These calculated values have been blurred a little, so none is exact

| Formula | System | Theory | Remark | Result |
|---|---|---|---|---|
| monoclinic HfO2 | Sr on Hf's site next to interstitial H | approximate HSE06 | the host may rearrange around Sr_Hf(0) | neutral-state association energy 4.51 eV |
| β-Ga2O3 | nearest-neighbour pair of substitutional Hf on the Ga site and one N atom in place of a host O atom | approximate HSE06 | - | ε(+1/0) referenced to the valence band edge 1.32 eV |